# Output of a DFT surrogate for known or invented materials (not first-principles results)

Calculations on a-ZrO2 covered by Ti3W with ML-r2SCAN meta-GGA (remark: a learned potential made the glass; this method failed a lab check) yield a WF_eff of 3.8 eV. Calculations on a-ZrO2 covered by crystalline ZrN with ML-r2SCAN meta-GGA (remark: a learned potential made the glass; this method failed a lab check) yield a WF_eff of 3.4 eV. Calculations on La3Mg on amorphous Al2O3 with 4.5 O/nm² between them with ML-r2SCAN meta-GGA (remark: a learned potential made the glass; this method failed a lab check) yield a WF_eff of 3.2 eV. With ML-r2SCAN meta-GGA, we obtain for AgTi on amorphous ZrO2 (remark: a learned potential made the glass; this method failed a lab check) a WF_eff of 3.8 eV. With ML-r2SCAN meta-GGA, we obtain for a-ZrO2 covered by crystalline Al3V (remark: a learned potential made the glass; this method failed a lab check) a WF_eff of 3.7 eV. With ML-r2SCAN meta-GGA, we obtain for a-HfSiO4 covered by crystalline Al3Sc, with 2 interfacial O atoms per nm² (remark: a learned potential made the glass; this method failed a lab check) a WF_eff of 3.8 eV. With ML-r2SCAN meta-GGA, we obtain for ZnRh on amorphous SiO2 (remark: a learned potential made the glass; this method failed a lab check) a WF_eff of 4.1 eV. With ML-r2SCAN meta-GGA, we obtain for crystalline NbInC2 on amorphous Al2O3 (remark: a learned potential made the glass; this method failed a lab check) a WF_eff of 4.1 eV.